Estimates, from a fitted model

Columns: ML-estimated bandgap [eV]; ML-estimated zero-frequency dielectric constant; ML-estimated thermal conductivity [W/(m K)]
Sr8Al10B12O41 = 5.94 6.3 3.22
B2HgO4 = 4.10 7.7 4.48
Hg0.83Sn0.17Se (Fm-3m) = 0.84 34.1 0.377
AgAl0.19Ga0.81Te2 = 1.45 10.7 1.04
Rb5NaCr2BiCl15 = 2.22 7.5 0.462
GeHfTe3 = 0.39 31.4 0.98
Bi0.46Al1.54Se2.63S0.37 = 1.85 17.2 0.79
Ba3AlSe4I = 3.25 11.2 0.66